Estimates, from a fitted model

For each compound: ML-estimated thermal conductivity [W/(cm K)]; ML-estimated Debye temperature θ_D [K]; ML-estimated modulus of compression [GPa]
Cd3 O1 Si1 is 0.068 199 67
LiNdTiTe4 is 0.0070 184 36.8
O1 Sb1 Se2 Yb1 is 0.0104 201 67
Cu1 Ge2 Nd1 is 0.163 322 93
Pd1 Si1 Te3 is 0.0176 183 33.1
Cu0.75Ag0.2Ga0.98Ce0.02Te2 is 0.0243 216 47.4
Mg0.1Zn0.9Se is 0.053 271 63
I5 Pb2 Rb1 is 0.00334 102 12.1